ML-hybrid DFT (HSE06) predicts that Pr3CeO5N in P-3m1 has an ε_∞ of 4.95.
ML-DFT (r2SCAN) predicts that Be3SSe2 in Cmc2_1 has a high-frequency dielectric constant ε_∞ (r2SCAN) of 5.39.